Values estimated by a neural network for real and hypothetical materials.

Calculations on PrCoO3 (Pnma) with ML-r²SCAN+U yield a hole effective mass of 3.2 m0. With ML-r2SCAN meta-GGA, we obtain for W7Nb3 amorphous alloy (remark: a learned potential made the glass; the modulus is about 15% above a fully relaxed glass's) a Young's modulus E of 186 GPa. With ML-vdW-DF3-opt2, we obtain for SnSe (Pnma) an enthalpy of formation of -0.45 eV atom⁻¹. Calculations on amorphous silicon-antimony (73 at.% Si and 27 at.% Sb) with ML-r²SCAN+D3 (remark: a learned potential made the glass) yield a predicted E_g (without band tails) of 1.45 eV. Calculations on hexagonal ThPt2H2 (P6/mmm, no. 191) with ML-PBEsol with spin–orbit coupling yield an intrinsic resistivity at 300 K of 18.4 μΩ·cm. With ML-r2SCAN meta-GGA, we obtain for a-Si-Al-Ti-O (cation ratio Si:Al:Ti = 74:19:7) (remark: a learned potential made the glass) a ΔE_form of -2.95 eV atom⁻¹. With an ML model of a dielectric-dependent hybrid with spin–orbit coupling, we obtain for the junction between β-(AlxIn1−x)2O3 (x = 0.75) and β-AlGaO3, coherently strained to (010)-oriented β-Al0.5In0.25Ga1.25O3 (remark: this method failed a lab check) a valence band offset E_v(β-Al1.5In0.5O3) − E_v(β-AlGaO3) of -0.25 eV. With ML-r²SCAN+rVV10 with HSE06 band edges, we obtain for oxygen substituting for tellurium in monoclinic Ag2CdSiTeSe3 (Cm, no. 8) (in the growth that favours it most) (remark: further charges may be stable) a ΔH_f (E_F = E_VBM + E_g/2) of 1.73 eV. Calculations on CrMnB4 (P6/mmm) with ML-r2SCAN meta-GGA yield a plasma frequency ω_p of 2.95 eV. Calculations on a (110)-oriented monoclinic VB3 surface (C2/m, no. 12) with ML-r2SCAN meta-GGA yield a WF of 4.91 eV. With ML-r2SCAN meta-GGA, we obtain for amorphous Ge18In21Se61 (remark: a learned potential made the glass) a static dielectric constant of 14.8. Calculations on (Ac,Nb)O_x-inserted amorphous SiO2/HfO2 (inserted cations: 75% Ac, 25% Nb) with ML-r2SCAN meta-GGA (remark: a learned potential made the glass; this method failed a lab check; the HfO2 is largely crystalline) yield a gate threshold voltage shift of -0.502 V. Calculations on amorphous Sb41Al35Zr24 oxynitride with 19% N with ML-r2SCAN meta-GGA (remark: a learned potential made the glass) yield a static dielectric constant of 18.3. With ML-r2SCAN meta-GGA, we obtain for orthorhombic Ir2FeGe (Amm2, no. 38) a plasma frequency ω_p of 4.44 eV. Calculations on Fr2KYF6 (Fm-3m) with ML-r2SCAN meta-GGA yield a CBM effective mass of 0.44 m0. With ML-r²SCAN+rVV10 with HSE06 band edges, we obtain for Mg(0001) deposited on LiAlO2(100) a φ_Bn of 1.72 eV. Calculations on a neutral palladium vacancy in orthorhombic FePd6Al (Cmmm, no. 65) (Pd-rich) with ML-r2SCAN meta-GGA yield a ΔE_f of 1.42 eV. With ML-r²SCAN+rVV10, we obtain for monolayer Bi2Te3 on Rh(100) an unrelaxed work of separation W_sep of 3.07 J m⁻². With ML-r2SCAN meta-GGA, we obtain for C in Ru at 600 K a ΔG_seg at grain boundaries of -1.07 eV. Calculations on Fd-3m Ca2Ta2O7(100) on Cmcm La3TaO7(110) with ML-r²SCAN+rVV10 with HSE06 band edges yield a valence band offset E_v(Ca2Ta2O7) − E_v(La3TaO7) of 0.66 eV. With ML-r²SCAN and r²SCAN+rVV10, we obtain for Sr2CdS3 (Pnma) a static ε_r of 12.3. Calculations on the junction between GaSb and InAs1−xPx (x = 0.1875), coherently strained to (001)-oriented InAs0.1875P0.5Sb0.3125 with ML-HSE06 with spin–orbit coupling (remark: this method failed a lab check) yield a conduction band offset E_c(InAs0.8125P0.1875) − E_c(GaSb) of -0.79 eV. With ML-r²SCAN+U on a learned potential's paths, we obtain for oxygen diffusion via vacancies in tetragonal Ca2SnO4 (I4_1/acd, no. 142) (ion charge: -2, path: the easiest) an E_m of 0.53 eV. With ML-r²SCAN with HSE06 band edges, we obtain for Pd2B on O-terminated diamond(110) (remark: this method failed a lab check) a φ_Bn of 3.24 eV. Calculations on monoclinic K2Rb3PuO6 (C2/m, no. 12) with ML-r2SCAN meta-GGA yield a hole effective mass of 5.8 m0. Calculations on a 4H-SiC channel with an a-Sc0.9Nb0.1O1.6 dielectric with ML-r²SCAN with hybrid band edges (remark: a learned potential made the glass; this method failed a lab check) yield a conduction band offset (CBO, Sc0.9Nb0.1O1.6 minus 4H-SiC) of 0.26 eV. With ML-r²SCAN+rVV10, we obtain for amorphous Ta84Si13Nb3 oxide (remark: a learned potential made the glass) a per-atom formation energy of -3.01 eV atom⁻¹. Calculations on molybdenum-tungsten amorphous alloy (91 at.% Mo and 9 at.% W) with ML-r2SCAN meta-GGA (remark: a learned potential made the glass; the modulus is about 15% above a fully relaxed glass's) yield a Young's modulus E of 174 GPa. Calculations on triclinic CuAl3Se5 (P1, no. 1) with ML-r2SCAN meta-GGA yield a high-frequency dielectric constant of 6.09. Calculations on Gd3VO7 (P-1) with ML-r2SCAN meta-GGA yield a CBM effective mass of 10.0 m0. With ML-r2SCAN meta-GGA, we obtain for trigonal TaW2N5 (P31m, no. 157) (remark: without LO-TO splitting) a maximum zone-center phonon frequency (no LO-TO splitting) of 840 cm^-1. With ML-HSE06 hybrid DFT, we obtain for iodine substituting for selenium in monoclinic YSc3Se6 (P2_1/m, no. 11) (remark: further charges may be stable) an E(0/+1) - E_VBM of 1.13 eV.